Lu12SiGe2C6 (R3c)
functional: ML-HSE06
estimated band gap: 0.0 eV

Nd2LaS (No. 63)
functional: ML-HSE06
remark: 4f levels left out
estimated band gap: 0.0 eV

Ba3Sr2Ca3Ce8As16 (No. 166)
functional: ML-HSE06
estimated band gap: 0.9 eV

Tl24MgHg7Cl40 (No. 119)
functional: ML-HSEsol
estimated band gap: 3.2 eV

YMgZn3 (No. 63)
functional: ML-HSE06
estimated band gap: 0.0 eV

MgMn2(SbO4)2F2 (P1)
functional: ML-HSE06
estimated band gap: 2.8 eV

Zn3V3S8 (C2/m)
functional: ML-HSE06
estimated band gap: 0.7 eV

Ge5O7 (C2/m)
functional: ML-HSE06
estimated band gap: 3.3 eV

K3Tl4InBr8 (No. 166)
functional: ML-HSE06
estimated band gap: 2.9 eV

Rb3Ce2LaS6 (No. 2)
functional: ML-HSE06
estimated band gap: 3.1 eV

S12H9ClN4O3 (Cc)
functional: ML-HSE06
estimated band gap: 3.6 eV

Cs2Li2ZrSe4 (No. 21)
functional: ML-HSE06
estimated band gap: 3.4 eV

In2AlF5 (No. 107)
functional: ML-GW (G0W0@r²SCAN)
estimated band gap: 4.7 eV

HgY2S4 (No. 65)
functional: ML-HSE06
estimated band gap: 1.9 eV

Y4Tl8SiBi2S15 (No. 1)
functional: ML-HSE06
estimated band gap: 1.7 eV

Ba4Sr2IBr2N3 (No. 164)
functional: ML-HSE06
estimated band gap: 2.1 eV

LaTe5 (No. 2)
functional: ML-HSE06
estimated band gap: 0.2 eV

SrCaBaAs2 (No. 36)
functional: ML-HSE06
estimated band gap: 1.6 eV

Sc5Ti3AlO15 (P63cm)
functional: ML-PBE0
estimated band gap: 5.4 eV

Ra3Ge2Si2Se (No. 108)
functional: ML-evGW0
estimated band gap: 1.7 eV

Ti10Ga3Sb3 (No. 97)
functional: ML-HSEsol
estimated band gap: 0.0 eV

Sr9Mn2Hg4O14 (No. 12)
functional: ML-GW (G0W0@r²SCAN)
estimated band gap: 2.2 eV

RbNa2Te2AsH4S2 (C2/c)
functional: ML-HSE06
estimated band gap: 2.5 eV

Rb3MnH6 (No. 225)
functional: ML-HSE06
estimated band gap: 1.4 eV

CsMgInP2 (No. 12)
functional: ML-HSE06
estimated band gap: 1.9 eV

Li3MnN2 (Cmcm)
functional: ML-HSE06
estimated band gap: 1.0 eV

Ca4LiSnO8 (P4/mmm)
functional: ML-HSE06
estimated band gap: 0.0 eV

Mn2BeN3 (No. 51)
functional: ML-HSE06
estimated band gap: 0.0 eV

Ba2SrCa2MgO6 (No. 2)
functional: ML-HSE06
estimated band gap: 4.4 eV

S17H13N (C2/c)
functional: ML-HSE06
estimated band gap: 3.5 eV

In3UCl7 (No. 8)
functional: ML-HSE06
estimated band gap: 2.2 eV

Cu2In2TeS3 (No. 42)
functional: ML-HSE06+D3
estimated band gap: 1.0 eV